Output of a DFT surrogate for possibly hypothetical materials (not simulated directly)

According to ML-r²SCAN+rVV10, VN(100) (Fm-3m) grown on BaGeF6(11-20) (R-3m) (remark: this method failed a lab check) has an ideal work of separation of 0.47 J m-2.